Estimated by a model fitted to DFT

According to ML-predicted HSE06, the Cr-Se pair (Cr<sub>i</sub>–Se<sub>O</sub>) in bromellite (beryllium oxide) (remark: shallow levels aren't counted) has a charge-state transition level (3+/4+) referenced to the VBM of 0.31 eV.
At the ML-predicted HSE06 level, the O-Cu pair (O<sub>i</sub>–Cu<sub>i</sub>) in hexagonal lanthana (remark: shallow levels aren't counted) shows a charge-state transition level (0/2+) referenced to the VBM of 1.88 eV.
According to ML-predicted HSE06, the Na-Ti pair (Na<sub>i</sub>–Ti<sub>Sc</sub>) in C-type scandia has an E<sub>b</sub> (energy released on pairing) for Ti<sub>Sc</sub><sup>0</sup> + Na<sub>i</sub><sup>+</sup> ⇌ (Ti<sub>Sc</sub>-Na<sub>i</sub>)<sup>+</sup> of 0.27 eV.
At the surrogate HSE06 level, the H-C pair (H<sub>i</sub>–C<sub>i</sub>) in indium phosphide (remark: shallow levels aren't counted) shows a charge-state transition level (0/+) referenced to the VBM of 0.85 eV.
At the surrogate HSE06 level, F on O's site next to interstitial Cr in monoclinic ZrO2 in P21/c (remark: shallow levels aren't counted) shows a charge-state transition level (3+/4+) referenced to the VBM of 1.75 eV.
According to ML-estimated r²SCAN, diffusion of O-site Cl via O vacancies in zircon-type ZrSiO<sub>4</sub> (singly negative) has a migration barrier of 4.25 eV.
At the ML-HSE06 level, the Cr-Zr pair (Cr<sub>i</sub>–Zr<sub>Si</sub>) in beta-silicon nitride (remark: shallow levels aren't counted) shows a charge-state transition level (2+/3+) referenced to the VBM of 0.16 eV.
According to ML-estimated HSE06, the Zn-C pair (Zn<sub>Ti</sub>–C<sub>O</sub>) in rutile titanium dioxide (remark: shallow levels aren't counted) has a charge-state transition level (4+/6+) referenced to the VBM of 0.41 eV.
At the surrogate r²SCAN level, Sr diffusing interstitially in magnesium oxide (doubly positive) shows a migration barrier of 1.9 eV.
At the estimated HSE06 level, the N-Mg pair (N<sub>i</sub>–Mg<sub>Sn</sub>) in rutile tin dioxide (remark: shallow levels aren't counted) shows a charge-state transition level (+/2+) referenced to the VBM of 0.17 eV.
At the ML-r²SCAN level, Mg diffusing interstitially in 3C-silicon carbide (net charge 0) shows a migration barrier of 1.99 eV.
According to ML-estimated HSE06, the C-Zr pair (C<sub>i</sub>–Zr<sub>Sn</sub>) in tetragonal tin monoxide has an E<sub>b</sub> (energy released on pairing) for Zr<sub>Sn</sub><sup>0</sup> + C<sub>i</sub><sup>0</sup> ⇌ (Zr<sub>Sn</sub>-C<sub>i</sub>)<sup>0</sup> of 0.4 eV.
According to estimated HSE06, interstitial Ni next to interstitial vanadium (V, which isn't a vacancy) in zinc-blende GaP in F-43m has an E<sub>b</sub> (energy released on pairing) for Ni<sub>i</sub><sup>0</sup> + vanadium<sub>i</sub><sup>0</sup> ⇌ (Ni<sub>i</sub>-vanadium<sub>i</sub>)<sup>0</sup> of 0.49 eV.
At the ML-HSE06 level, Ga on W's site next to interstitial Cu in 2H-WSe2 in P63/mmc (remark: shallow levels aren't counted) shows a charge-state transition level (2-/-) referenced to the VBM of 0.71 eV.
According to ML-predicted HSE06, the vacancy-Zn pair (V<sub>Zn</sub>–Zn<sub>Ga</sub>) in IGZO in P2/m (compositionally ordered alloy) has an E<sub>b</sub> (energy released on pairing) for Zn<sub>Ga</sub><sup>-</sup> + V<sub>Zn</sub><sup>-</sup> ⇌ (Zn<sub>Ga</sub>-V<sub>Zn</sub>)<sup>2-</sup> of -0.14 eV.
At the ML-estimated HSE06 level, the Y-Fe pair (Y<sub>Ga</sub>–Fe<sub>Ga</sub>) in beta-gallium(III) oxide shows an E<sub>b</sub> (energy released on pairing) for Fe<sub>Ga</sub><sup>+</sup> + Y<sub>Ga</sub><sup>0</sup> ⇌ (Fe<sub>Ga</sub>-Y<sub>Ga</sub>)<sup>+</sup> of 0.19 eV.
At the ML-estimated HSE06 level, Al on Hf's site next to Sr on Hf's site in monoclinic HfO2 in P21/c shows an E<sub>b</sub> (energy released on pairing) for neutral pair from neutral constituents of 1.73 eV.
At the ML-estimated HSE06 level, the Sn-P pair (Sn<sub>La</sub>–P<sub>O</sub>) in rhombohedral LAO in R-3c (remark: shallow levels aren't counted) shows a charge-state transition level (6+/8+) referenced to the VBM of 0.49 eV.
According to estimated HSE06, the Ga-Be pair (Ga<sub>i</sub>–Be<sub>i</sub>) in gallium nitride (remark: shallow levels aren't counted) has a charge-state transition level (2+/3+) referenced to the VBM of 2.51 eV.
According to ML-predicted r²SCAN, diffusion of N-site Mn via N vacancies in rock salt zirconium nitride has a migration barrier of 3.88 eV.
According to surrogate HSE06, Be diffusing interstitially in zinc telluride (doubly positive) has a migration barrier of 0.6 eV.
At the surrogate HSE06 level, N migration by the vacancy mechanism in GeO2 in P3121 (α-quartz, on O's site, paired with a vacancy of O, charge +3) shows a migration barrier of 2.62 eV.
According to ML-predicted HSE06, the N-Cl pair (N<sub>i</sub>–Cl<sub>O</sub>) in zinc oxide (remark: shallow levels aren't counted) has a charge-state transition level (0/+) referenced to the VBM of 0.89 eV.
At the surrogate HSE06 level, the Na-Sb pair (Na<sub>i</sub>–Sb<sub>Si</sub>) in silicon shows an E<sub>b</sub> (energy released on pairing) for Sb<sub>Si</sub><sup>+</sup> + Na<sub>i</sub><sup>+</sup> + 2 e⁻ ⇌ (Sb<sub>Si</sub>-Na<sub>i</sub>)<sup>0</sup> of -0.05 eV.